These calculated values have been blurred a little, so none is exact

wurtzite aluminium nitride [P63mc], Be on the Al site paired with Be on the Al site (BeAl–BeAl) by approximate hybrid DFT (HSE06) → (−2/−1) double acceptor level below the conduction band 3.75 eV